Rough figures, taken from calculations and perturbed at random.

With the approximate DFT-HSE06 functional, the (2+/+) charge transition level above the VBM for the Ca–Mg complex (Ca<sub>Al</sub>–Mg<sub>Al</sub>) in α-aluminum(III) oxide (R-3c, #167) (remark: the host may rearrange around Ca_Al–Mg_Al(+2); the host may rearrange around Ca_Al–Mg_Al(+1)) works out to about -0.4 eV.
For reference, the approximate HSE06+SOC hole barrier from Hg<sub>0.625</sub>Mg<sub>0.375</sub>Te into Hg<sub>0.5625</sub>Cd<sub>0.4375</sub>Te for the junction between HgMgTe (Hg fraction 0.625) and HgCdTe (Hg fraction 0.5625), (001) orientation, at the in-plane lattice constant of Hg<sub>0.625</sub>Mg<sub>0.375</sub>Te is -0.24 eV.
The table lists the approximate r2SCAN+rVV10 with HSE06 band edges electron barrier from SrF<sub>2</sub> into Ge<sub>2</sub>As<sub>2</sub>Te<sub>5</sub> for P-3m1 Ge<sub>2</sub>As<sub>2</sub>Te<sub>5</sub>(0001) grown on Fm-3m strontium fluoride (111) as about -4.22 eV.
Approximate r2SCAN (VASP, on a learned potential's structure, mesh ang: 45) predicts the mean segregation energy ΔE<sub>seg</sub> per point defect for a (10-11) grain boundary in Ru with O substituted at the small-volume site to be -1.01 eV.
Note that the approximate DFT-HSE06 energy of an interstitial at the interface relative to the main interface site for interstitial F at the Al<sub>0.5</sub>Ga<sub>0.5</sub>As/GaAs(001) interface (1.56·10¹⁴ at./cm²) is about -0.1 eV.
Result for the W–vacancy pair moving on the Nb sublattice in columbium, approximate DFT-r2SCAN level, diffusion activation energy: about 4.14 eV.
Note on Ni migration by the interstitial mechanism in YOF (R-3m, rhombohedral, charge 0): migration energy for two-dimensional diffusion in the (0 0 1) plane with approximate DFT-r2SCAN is 1.12 eV.
If you need the (−/2−) charge transition level above the VBM for the Ge–Sc complex (Ge<sub>Al</sub>–Sc<sub>Al</sub>) in aluminium nitride (remark: some electrons of Ge_Al–Sc_Al(-2) may be the host's own), approximate DFT-r2SCAN gives 5.02 eV.
The approximate DFT-HSE06 number for the E<sub>b</sub> for neutral defects (energy released on pairing) of Si on In's site next to Ti on In's site in bixbyite In2O3 (Ia-3) is about 0.2 eV.
Method: approximate DFT-r2SCAN; property: (+/0) charge transition level above the VBM; structure: Sc on Ga's site next to a vacancy of Ga in wurtzite GaN (P63mc) (remark: Sc_Ga–v_Ga can rearrange into a lower defect); value: -0.42 eV.
The (2−/3−) charge transition level above the VBM that approximate DFT-r2SCAN assigns to the Al–Ti complex (Al<sub>Hf</sub>–Ti<sub>Hf</sub>) in m-hafnium(IV) oxide is about 4.01 eV.
Turning to the B–vacancy complex (B<sub>Be</sub>–V<sub>O</sub>) in wurtzite beryllium monoxide (P6<sub>3</sub>mc, #186) (remark: B_Be–v_O can rearrange into a lower defect), the approximate DFT-HSE06 E<sub>b</sub> for neutral defects (energy released on pairing) amounts to about 1.4 eV.
Using approximate DFT-r2SCAN, we find that the segregation energy from bulk Si for substitutional Zn on the Si site at the GaP/Si(001) interface (0.84·10¹⁴ at./cm²) is about -1.3 eV.
The value we adopt for the approximate r2SCAN (VASP, relaxed, spin orbit: False) dopant segregation energy referenced to the bulk of the In-for-Si substitution in layer 2 of a-Ti<sub>0.50</sub>Si<sub>0.50</sub>/Si interface sample 3 (site 1, NN: 1 Ti + 4 Si) is about -1.41 eV.
